Output of a DFT surrogate.

| compound | space group | case | method | remark | result |
|---|---|---|---|---|---|
| Ta2O5 | C2/m | F on O's site | ML-DD-RSH-CAM | further charges may be stable | transition level ε(+/0) measured from the VBM 5.0 eV |
| SnBeS3 (tin beryllium sulfide) | R3c, No. 161 | at a temperature of 300 K | ML-r2SCAN | - | phonon thermal conductivity of the isotopically pure crystal 7 W/(m K) |
| MoTe3O9 | Cc, No. 9 | - | ML-r2SCAN+U | - | hole effective mass 5 m_0 |
| Immm V3B4(001) on F-43m CdS(110) | - | - | ML-r2SCAN+rVV10 with HSE06 band edges | this method failed a lab check | Schottky barrier Φn 0.0 eV |
| Zr2O9As2 | C2/m, No. 12 | - | ML-r2SCAN | - | hole effective mass 4 m_0 |
| CsLaTe2 (cesium lanthanum telluride) | R-3m, No. 166 | - | ML-r2SCAN+rVV10 and PBEsol | - | static dielectric constant 13 |
| NiMnTiO4 (nickel manganese titanium oxide) | Imma, No. 74 | - | ML-r2SCAN+U | - | hole effective mass 2.3 m_0 |
| amorphous Ge54Si22Ti16Te8 oxide | - | - | ML-r2SCAN+rVV10 | a learned potential made the glass | ΔEf -2.2 eV/atom |